Estimates for ideal, clean interfaces

formula & functional & remark & result \\
\hline
cubic ZnS(100)/cubic CeO2(110) & ML-predicted r2SCAN+rVV10 & - & work per unit area to separate the interface into two free surfaces 1.01 J m⁻² \\
I4/mcm CuAl2(211) on P4/mmm MnIr(110) & ML-predicted r2SCAN+rVV10 & - & work per unit area to separate the interface into two free surfaces 4.01 J m⁻² \\
Ca(001)/LaScO3(001) interface & ML-predicted r2SCAN+rVV10 & this method failed a lab check: a work of adhesion's change between two substrates & reversible work per unit area to separate the interface into two free surfaces 1.22 J m⁻² \\
NiAl(110) on RuSi(110) (caesium chloride structure) & ML-predicted r2SCAN+rVV10 & this method has passed no lab check, and failed one on pairs that react & reversible work per unit area to separate the interface into two free surfaces 3.55 J m⁻² \\
CaCu5-type ThIr5(11-21)/cubic RbBr(110) & ML-predicted r2SCAN+rVV10 & this method failed a lab check: work of separation & work per unit area to separate the interface into two free surfaces 0.71 J m⁻² \\
Cmcm BaPd(010) on Pnma NdBO3(101) & ML-predicted r2SCAN+rVV10 & this method failed a lab check: work of separation & work per unit area to separate the interface into two free surfaces 0.7 J m⁻² \\
I4/mmm NbGa3(101) on R3m RbIO3(11-20) & ML-predicted r2SCAN+rVV10 & this method failed a lab check: work of separation & work per unit area to separate the interface into two free surfaces 1.55 J m⁻² \\
cubic BaO(100)/trigonal La2O2S(01-11) & ML-predicted r2SCAN+rVV10 & - & work per unit area to separate the interface into two free surfaces 0.84 J m⁻² \\
Pm-3m YZn(110) on P63/m Nb3Se4(10-10) & ML-predicted r2SCAN+rVV10 & - & work per unit area to separate the interface into two free surfaces 2.03 J m⁻² \\
cubic Mo3Si(100)/monoclinic Nb2Se3(10-1) & ML-predicted r2SCAN+rVV10 & - & work per unit area to separate the interface into two free surfaces 1.95 J m⁻² \\
hexagonal V2AlC(0001)/cubic VN(100) & ML-predicted r2SCAN+rVV10 & - & work per unit area to separate the interface into two free surfaces 4.04 J m⁻² \\
P-62m Pd2Ge(11-21) on P6/mmm NbAu2(10-10) & ML-predicted r2SCAN+rVV10 & - & work per unit area to separate the interface into two free surfaces 3.76 J m⁻² \\
TiSi2(001) [Fddd]/MAX-phase Ti2GaN(0001) & ML-predicted r2SCAN+rVV10 & - & work per unit area to separate the interface into two free surfaces 4.44 J m⁻² \\
B2 NdZn(100)/tetragonal AlGaAs2(100) [zincblende (110)] & ML-predicted r2SCAN+rVV10 & this method failed a lab check: work of separation & work per unit area to separate the interface into two free surfaces 1.97 J m⁻² \\
P6/mmm ThNi2(0001) on C2/c CaGa4O7(100) & ML-predicted r2SCAN+rVV10 & this method failed a lab check: work of separation & work per unit area to separate the interface into two free surfaces 2.6 J m⁻² \\
cubic NbC(100)/orthorhombic Ti9Se2(010) & ML-predicted r2SCAN+rVV10 & - & work per unit area to separate the interface into two free surfaces 2.33 J m⁻² \\